Task: estimate the ML-r2SCAN+rVV10 result for Gd6BBi2 in P-62m, hexagonal.
Answer: predicted electronic band gap 0.0 eV

Task: estimate the ML-r²SCAN result for AgKZrSe3 in P2_1/m, monoclinic.
Answer: effective mass of electrons 0.8 m₀

Task: estimate the ML-r2SCAN+rVV10 result for a-Bi0.41B0.32Al0.27O0.64N0.57 (remark: a learned potential made the glass).
Answer: density (d) 5.6 g/cm^3

Task: estimate the ML-HSE06 + spin-orbit coupling result for In0.5Ga0.5As/Hg0.25Zn0.1875Mg0.5625Se on InAs(001) (remark: this method failed a lab check).
Answer: conduction band step from In0.5Ga0.5As to Hg0.25Zn0.1875Mg0.5625Se 0.5 eV

Q: What does ML-r2SCAN+U give for MgBeGe2O6 in C2/c, monoclinic (remark: without LO-TO splitting)?
A: The top zone-centre optical mode is 940 cm-1.

Q: What does ML-r²SCAN give for the RhNi–a-Al2O3 interface, interfacial oxygen 4.5 nm⁻² (remark: a learned potential made the glass; this method failed a lab check)?
A: The effective work function is 5.6 eV.

Task: estimate the ML-r2SCAN+rVV10 result for a-H4N96 (3.220 g/cc) (remark: a learned potential made the glass).
Answer: E_form 0.1 eV per atom

Task: estimate the ML-r²SCAN result for ScNbO4 (scandium orthoniobate) in P2/c, monoclinic (remark: without LO-TO splitting).
Answer: top zone-centre optical mode 809 cm-1

Task: estimate the ML-r2SCAN+rVV10 with HSE06 band edges result for a MgAg(110) [Pm-3m] contact to AlGaN2(010) [Pmc2_1] [wurtzite (10-10)] (remark: this method failed a lab check).
Answer: electron barrier height 2.2 eV

Task: estimate the ML model of a dielectric-dependent hybrid + spin-orbit coupling result for SrSn0.25Ti0.75O3/NaTa0.25Sb0.75O3 on LaInO3(001) (remark: this method failed a lab check).
Answer: valence band step from NaTa0.25Sb0.75O3 to SrSn0.25Ti0.75O3 0.5 eV

Task: estimate the ML-r2SCAN+rVV10 with HSE06 band edges result for carbon incorporated on the bismuth sublattice in LaMg3Bi3 in R-3, rhombohedral (remark: further charges may be stable).
Answer: acceptor level (0/−1) above Ev 0.0 eV

Task: estimate the ML-r²SCAN result for the (20-1) surface of LaZrScS5 in C2/c.
Answer: ionization potential (IP) 6.2 eV

Task: estimate the ML-HSE06 result for amorphous Ge24Ga9S33Te34 (remark: a learned potential made the glass).
Answer: predicted Eg excluding tail states 1.7 eV

Task: estimate the ML-r²SCAN result for the (Ni_Si + Si_Ni) defect complex in Hf4Ni4Si7 in I4/mmm, tetragonal (charge: 0).
Answer: total energy change on exchanging the positions of two nearby atoms 1.3 eV

Q: What does ML-r²SCAN give for the (001) facet of Na5SiO3N in P2_1/m, monoclinic (from the bulk band edges)?
A: The ionization potential (IP) is 2.4 eV.

Task: estimate the ML-r2SCAN+rVV10 result for BiSCl (bismuth thiochloride) in Pnma, orthorhombic (at 300 K).
Answer: isotope-pure lattice thermal conductivity (LTC) 1.5 W/mK

Q: What does ML-RPBE give for the (211) facet of V3Sc2C in P4_132, cubic?
A: The hydrogen adsorption energy calculated with the RPBE functional is -1.1 eV.

Task: estimate the ML-r2SCAN with HSE06 band edges result for nitrogen incorporated on the selenium sublattice in KNdSe2 in R-3m, rhombohedral (remark: further charges may be stable; 4f levels left out).
Answer: acceptor level (0/−1) above Ev 0.6 eV

Q: What does ML-r²SCAN give for Ag2BeGeS4 in P-42m, tetragonal?
A: The mean κ_lat at 300 K with no phonon–isotope scattering (r2SCAN phonon BTE) is 1.7 W/mK.

Q: What does ML-r2SCAN+rVV10 give for amorphous Ta79Si14Ti7 oxide (remark: a learned potential made the glass)?
A: The E_form is -3.0 eV per atom.

Q: What does ML-r2SCAN with hybrid band edges give for an a-Ta0.9Ge0.1O2.45/4H-SiC stack (remark: a learned potential made the glass; this method failed a lab check)?
A: The conduction band offset (barrier for electrons) is 0.4 eV.

Q: What does ML-PBEsol give for ZrPdB in Cmcm?
A: The electrical resistivity at 300 K is 24 micro-ohm cm.

Task: estimate the ML model of an optimally tuned hybrid with spin-orbit coupling result for La2SiO4 in P4/mbm, tetragonal.
Answer: predicted electronic band gap 2.2 eV

Task: estimate the ML-r2SCAN+rVV10 result for CdAl2GeP4 in I4/mmm, tetragonal.
Answer: shear modulus G 41 GPa